Machine-learning estimates, not calculations

Calculations on P on the Hf site adjacent to a Hf vacancy in hafnia (HfO2) (Pca21) with surrogate HSE06 yield a pairing energy (positive = bound) for (P_Hf–V_Hf)^× from P_Hf^• + V_Hf′ of 1.09 eV.
With surrogate HSE06, we obtain for Ag on the Al site adjacent to N on the O site in theta-aluminum oxide a pairing energy (positive = bound) for (Ag_Al–N_O)^••• from Ag_Al^× + N_O^••• of 3.23 eV.